Surrogate-model predictions

With ML-predicted hybrid DFT (HSE06), we obtain for Be on Si's site next to Se on O's site in α-quartz SiO2 in P3221 (remark: shallow levels aren't counted) a (3+/2+) charge transition level above the VBM of 0.68 eV.
With ML-predicted hybrid DFT (HSE06), we obtain for $\mathrm{Cu_{i}}$–$\mathrm{Si_{O}}$ in monoclinic hafnium oxide (remark: shallow levels aren't counted) a (1-/3-) charge transition level above the VBM of 5.3 eV.